{"formula": "AgZn2SiF8", "sg": "P-1", "xc": "ML-DFT-r2SCAN", "remark": "without LO-TO splitting", "ω_max(Γ) [cm⁻¹]": 741}